Surrogate-model predictions

formula  functional  remark  work of separation [J/m²]
Ti(0001) (P6_3/mmc) grown on Rb2Se(111) (Fm-3m)  surrogate r²SCAN+rVV10  this method failed a lab check: work of separation  0.71